A machine-learned model estimated all of the following values to approximate the stated functional; they are not calculations or measurements. Some random noise has been added.

Here the film-substrate work of separation (including relaxation, with the impurity remaining on the surface where it is more stable) for the Rh(111)/LiGaO2(010) boundary decorated with C at a coverage of 0.85 ML (remark: not checked against measurements) is given by ML-r2SCAN as 0.7 J/m².
For Nb3Au2 on Ge(100) with Sc at an interstitial site at the interface (remark: an idealized interface), we find the ML-r2SCAN interfacial segregation energy to be -2.3 eV.
Entry for CuZn(110) bonded to La2O3(0001) with Cr impurities at 3.2e14 cm⁻² in between (remark: this method failed a lab check: a work of adhesion's change between two substrates): ML-r²SCAN+rVV10 relaxed work of separation (cost per unit area of detaching the film, with the impurity on the more favourable face) = 1.5 J/m².
ML-HSE06 interstitial binding energy (relative to the existing neutral cluster and a distant neutral interstitial, positive if bound) for a vacancy with four Be on neighbouring lattice sites in diamond-cubic Ge (Fd3̄m) after capturing an extra Hf atom between lattice sites: 1.4 eV.
For Se at a site normally held by Si at the Si(110) face beneath a layer of ScRh3 (relaxed from COD 2310176) (remark: an idealized interface), the segregation energy (best interface site versus semiconductor bulk, negative values favour pile-up) at the ML-r2SCAN level of theory is -2.3 eV.
For Co at an interstitial site at the interface between PtSn and Si(110) (remark: an idealized interface), we find the ML-r2SCAN bulk-to-interface segregation energy to be -2.2 eV.
Modelling the vacancy-beryllium pair (VSe–BeW) in 2H-WSe2 (P6_3/mmc) with ML-HSE06, one finds that the binding energy of the complex (neutral defects, > 0 is attractive) is about 1.5 eV.
Note on an interface holding Mn at an areal density of 12.0 nm^-2 between Ir(111) and rutile-structured TiO2(101) (remark: not checked against measurements): film-substrate work of separation (including relaxation, with the impurity remaining on the surface where it is more stable) with ML-r2SCAN is 2.29 J/m².
The table lists the ML-r²SCAN+rVV10 work of separation after relaxation for the Ni(001)-on-β-gallia-structured Ga2O3(010) interface carrying Cl at an areal density of 5.1 nm^-2 (remark: this method failed a lab check: a work of adhesion's change between two substrates) as about 0.5 J/m².
The table lists the ML-r2SCAN interfacial segregation energy for the YGa6/Si(111) interface with Ti at an interstitial site (remark: an idealized interface) as -1.37 eV.
Note that the ML-HSE06 binding energy (positive if they attract) (between neutral defects) for Sb on Si's site next to interstitial Hf in Si2N2O (Cmc21) is about 3.77 eV.
If ML-HSE06 is used for a B_Ti-v_Ti pair in tetragonal strontium titanium oxide (I4/mcm), the resulting complex binding energy (neutral pair from neutral constituents, positive means attraction) is -1.0 eV.
[ML-r2SCAN] The bulk-to-interface segregation energy for In substituting for Si at the interface between CaO and Si(100) (remark: an idealized interface; a learned potential made the glass) is about -0.6 eV.
Question: For bromine on the germanium site adjacent to an aluminum interstitial defect in zinc-blende SiGe (ordered alloy phase), what is the E_bind (neutral pair from neutral constituents, > 0 is attractive) in ML-HSE06? Answer: 3.1 eV.
Within the ML-r²SCAN+rVV10 approximation, the interfacial work of separation for the Tl(0001)/B-terminated TaB2(0001) interface with Cl at an areal density of 12.1 nm^-2 (remark: this method has passed no lab check, and failed one on pairs that react) takes the value about 0.3 J/m².
Within the ML-r2SCAN approximation, the segregation energy (dopant energy at the best interface site minus that inside the semiconductor) for one Zn atom in place of a host Si atom at the SiGe(100) face beneath a layer of Nb (remark: an idealized interface) takes the value -1.6 eV.
